Estimated by a model fitted to DFT

crystal  symmetry  system  theory  remark  E(3+/2+) - E$_{VBM}$ [eV]
monoclinic HfO$_{2}$  P2$_{1}$/c  complex of an Al-on-Hf substitution and an interstitial Cr atom  ML-HSE06 hybrid DFT  shallow levels aren't counted  1.53
α-Al$_{2}$O$_{3}$  -  complex of a Zn-on-Al substitution and an interstitial Fe atom  ML-estimated HSE06 hybrid DFT  shallow levels aren't counted  0.07